Task: estimate the ML-r²SCAN result for Cs2NaAlF6 (P3m1) (remark: without LO-TO splitting).
Answer: highest zone-center phonon 600 cm⁻¹

Task: estimate the ML-r²SCAN result for Ca8PtGe15O40 (P2) (remark: without LO-TO splitting).
Answer: highest zone-center phonon 854 cm⁻¹

Q: What does ML-r2SCAN+rVV10 give for CaPo2O2(BO3)2 (R-3m) (remark: without LO-TO splitting)?
A: The highest zone-center phonon is 1265 cm⁻¹.

Q: What does ML-r2SCAN+U give for Li3Al2BO6 (C2/m) (remark: without LO-TO splitting)?
A: The highest zone-center phonon is 992 cm⁻¹.

Task: estimate the ML-r2SCAN+rVV10 result for SrSnSe2 (Pmn2_1) (remark: without LO-TO splitting).
Answer: highest zone-center phonon 173 cm⁻¹

Task: estimate the ML-r²SCAN result for CaTa2O4 (Pbcm) (remark: without LO-TO splitting).
Answer: highest zone-center phonon 715 cm⁻¹

Task: estimate the ML-r²SCAN result for Na2AgAs (Cmcm) (remark: without LO-TO splitting).
Answer: highest zone-center phonon 243 cm⁻¹

Task: estimate the ML-r²SCAN result for Fr2MgF8 (P21/c) (remark: without LO-TO splitting).
Answer: highest zone-center phonon 618 cm⁻¹

Task: estimate the ML-r²SCAN result for Sr2NdTaO6 (P1) (remark: without LO-TO splitting).
Answer: highest zone-center phonon 775 cm⁻¹

Task: estimate the ML-r2SCANh result for ScTiSbO6 (P321) (remark: without LO-TO splitting).
Answer: highest zone-center phonon 775 cm⁻¹

Q: What does ML-r²SCAN give for Y3Ag3Sn3Te4S8 (P-1) (remark: without LO-TO splitting)?
A: The highest zone-center phonon is 341 cm⁻¹.

Q: What does ML-r²SCAN give for Hf2Ni2GaBi (I-42d) (remark: without LO-TO splitting)?
A: The highest zone-center phonon is 246 cm⁻¹.

Q: What does ML-r²SCAN give for SrZnGa4O8 (R3m) (remark: without LO-TO splitting)?
A: The highest zone-center phonon is 741 cm⁻¹.

Task: estimate the ML-r²SCAN result for SrCaSnGe3Ru2 (Pnma) (remark: without LO-TO splitting).
Answer: highest zone-center phonon 283 cm⁻¹

Q: What does ML-r²SCAN give for Sr2Sc2O5 (P2_1/c) (remark: without LO-TO splitting)?
A: The highest zone-center phonon is 702 cm⁻¹.

Task: estimate the ML-r2SCAN+rVV10 result for CsPN2 (C2/c) (remark: without LO-TO splitting).
Answer: highest zone-center phonon 1212 cm⁻¹

Q: What does ML-r²SCAN give for Ca2ZrGaAs2F21 (P-1) (remark: without LO-TO splitting)?
A: The highest zone-center phonon is 728 cm⁻¹.

Task: estimate the ML-r2SCAN+rVV10 result for AlBi4Te7 (P-3m1) (remark: without LO-TO splitting).
Answer: highest zone-center phonon 242 cm⁻¹

Task: estimate the ML-r²SCAN result for HfCrSiP2WO13 (P4_2nm) (remark: without LO-TO splitting).
Answer: highest zone-center phonon 1137 cm⁻¹

Q: What does ML-r2SCAN+U+rVV10 give for Cs2Cu3NiF10 (P-1) (remark: without LO-TO splitting)?
A: The highest zone-center phonon is 537 cm⁻¹.

Task: estimate the ML-r2SCAN+U result for MgCrB3O7 (Cmme) (remark: without LO-TO splitting).
Answer: highest zone-center phonon 1172 cm⁻¹

Task: estimate the ML-HSE result for Pb3Dy14O24 (C2) (remark: without LO-TO splitting).
Answer: highest zone-center phonon 638 cm⁻¹

Task: estimate the ML-r²SCAN result for AgPtCrS4 (R3m) (remark: without LO-TO splitting).
Answer: highest zone-center phonon 377 cm⁻¹

Q: What does ML-r²SCAN give for TlCuUS3 (Cmcm) (remark: without LO-TO splitting)?
A: The highest zone-center phonon is 312 cm⁻¹.

Task: estimate the ML-HSE result for Ca3Ga3TaGe2O14 (P321) (remark: without LO-TO splitting).
Answer: highest zone-center phonon 865 cm⁻¹

Q: What does ML-r2SCAN+rVV10 give for CoSiTe3 (R-3) (remark: without LO-TO splitting)?
A: The highest zone-center phonon is 501 cm⁻¹.

Q: What does ML-r2SCAN+U give for Ni5(TeO3)4Br2 (P-1) (remark: without LO-TO splitting)?
A: The highest zone-center phonon is 802 cm⁻¹.

Q: What does ML-r2SCAN+U give for SrMgFe(PO4)2 (P-1) (remark: without LO-TO splitting)?
A: The highest zone-center phonon is 1137 cm⁻¹.

Task: estimate the ML-r²SCAN result for KTbW2O8 (Ima2) (remark: without LO-TO splitting).
Answer: highest zone-center phonon 947 cm⁻¹

Task: estimate the ML-r²SCAN result for Sr7Er6OF30 (R-3) (remark: without LO-TO splitting).
Answer: highest zone-center phonon 502 cm⁻¹

Q: What does ML-r2SCAN+U give for K2Fe2O(BO3)2 (P321) (remark: without LO-TO splitting)?
A: The highest zone-center phonon is 1317 cm⁻¹.

Task: estimate the ML-r2SCAN+rVV10 result for Bi2Te2S (R3m) (remark: without LO-TO splitting).
Answer: highest zone-center phonon 211 cm⁻¹